These calculated values have been blurred a little, so none is exact

approximate HSE06 gives a complex of F substituting for O and a missing O atom in monoclinic HfO2 a transition level above valence band (-1/-2) of 5.99 eV.

approximate HSE06 predicts that a single Si atom replacing C with substitutional B on the C site as its nearest neighbour in 4H-SiC has a fixed-charge binding energy for B_C(0) + Si_C(0) → B_C–Si_C(0) of 0.89 eV.